# Predictions of a model fitted to DFT for materials that may not exist (not first-principles results)

When 1L tin disulfide contacted by Ti3C2Cl2 is calculated with ML-r²SCAN+rVV10, the unrelaxed work of separation is 0.23 J/m². When Pnma Cr3C2(001) on F-43m ZnSe(111)B, fit 3 is calculated with ML-r²SCAN+rVV10 with HSE06 band edges (remark: this method failed a lab check), the electron barrier is 0.97 eV.